Machine-learning estimates, not calculations

When Bi on Si's site next to F on C's site in 4H-SiC (P63mc) is calculated with ML-predicted HSE, the binding energy (energy cost of separating the pair) for Bi_{Si}^- + F_{C}^0 ⇌ (Bi_{Si}–F_{C})^- is 2.51 eV.

We ran ML-HSE on the K–W complex (K_{i}–W_{Hf}) in o-hafnium oxide (Pca2_1) and found that its binding energy (energy cost of separating the pair) for EF at the CBM is 1.03 eV.

We ran surrogate HSE on the Zn–Sr complex (Zn_{In}–Sr_{In}) in bixbyite indium oxide and found that its binding energy (energy cost of separating the pair) for Sr_{In}^- + Zn_{In}^- ⇌ (Sr_{In}–Zn_{In})^2- is -0.23 eV.

When the Y–P complex (Y_{Zr}–P_{Zr}) in monoclinic ordered Hf0.5Zr0.5O2 (Pc) (an ordered alloy) is calculated with ML-predicted HSE, the binding energy (energy cost of separating the pair) for P_{Zr}^+ + Y_{Zr}^- ⇌ (P_{Zr}–Y_{Zr})^0 is 0.43 eV.

When the vacancy–Mg complex (V_{Si}–Mg_{Si}) in α-quartz silica is calculated with ML-predicted HSE, the binding energy (energy cost of separating the pair) for Mg_{Si}^+ + V_{Si}^0 ⇌ (Mg_{Si}–V_{Si})^+ is 3.46 eV.

When the Cr–F complex (Cr_{i}–F_{N}) in wurtzite gallium nitride is calculated with ML-predicted HSE, the binding energy (energy cost of separating the pair) for F_{N}^0 + Cr_{i}^0 ⇌ (F_{N}–Cr_{i})^0 is 1.14 eV.